Rough figures, taken from calculations and perturbed at random

approximate HSE06 hybrid DFT gives the Sn_{Hf}–N_{i} complex in monoclinic hafnia [P21/c] (remark: Sn_Hf–N_i(+5) may not be converged; N_i can rearrange into a lower defect) a binding energy (positive if they attract) (Fermi level at the host's own trapped hole's level) of 0.71 eV.